Surrogate-model predictions

ML-predicted r2SCAN+rVV10 run on R-3m PdCoO2(01-15) on Fm-3m Rb2TeCl6(100) (remark: this method failed a lab check: work of separation) finished: ideal work of separation (W_sep) = 0.6 J m⁻²
ML-predicted r2SCAN+rVV10 run on 3C-Ag(100) grown on tetragonal Pt2Si(100) finished: ideal work of separation (W_sep) = 2.5 J m⁻²